Crystal, Symmetry, Theory, Spin-splitting parameter α of the valence band [eV Å]
K₆OSe₂, "P3̄m1, No. 164", ML-r2SCAN + spin-orbit coupling, 0.0000
Rb₃YSc₂S₆, "C2/m, No. 12", ML-r2SCAN + spin-orbit coupling, 0.0000
Ag₆MgBr₈, "Fm3̄m, No. 225", ML-r2SCAN + spin-orbit coupling, 0.0000
K2CdCl2F2, I4/mmm, ML-r2SCAN + spin-orbit coupling, 0.0000
C₁₈H₁₀CuN₄O₄, "P1̄, No. 2", ML-r2SCAN + spin-orbit coupling, 0.0000
Cs3CdVSe5, C2/m, ML-r2SCAN + spin-orbit coupling, 0.0000
ordered Cd₀.₇₅Hg₀.₂₅Si₀.₅Ge₀.₅As₂, "P1, No. 1", ML-r2SCAN + spin-orbit coupling, 0.3239
AlH18C11SN2, P-3, ML-r2SCAN + spin-orbit coupling, 0.0000
Sr₆Dy₄Nb₂S₉O₈, "Cc, No. 9", ML-r2SCAN + spin-orbit coupling, 0.0765
TmAlS₃, "Imma, No. 74", ML-r2SCAN + spin-orbit coupling, 0.0000
MnN23, Pm-3n, ML-r2SCAN + spin-orbit coupling, 0.0000
MnIn2Zr2S6, C2/m, ML-r2SCAN + spin-orbit coupling, 0.0000
Li3BiIn2O6, C2/m, ML-r2SCAN + spin-orbit coupling, 0.0000
NaLiCdO4, Imma, ML-r2SCAN + spin-orbit coupling, 0.0000
CsAgCdS₂, "P2, No. 3", ML-r2SCAN + spin-orbit coupling, 0.0828
Rb₆Ba₄Ge₃Bi₄O₂₂, "P1̄, No. 2", ML-r2SCAN + spin-orbit coupling, 0.0000